monoclinic Cl₆MoO₉Sm₆ (space group Pc) / ML-HSE06 (remark: 4f levels left out) / predicted band gap 3.7 eV
monoclinic BrGe (space group C2/c) / ML-G0W0 with spin-orbit coupling / predicted band gap 1.8 eV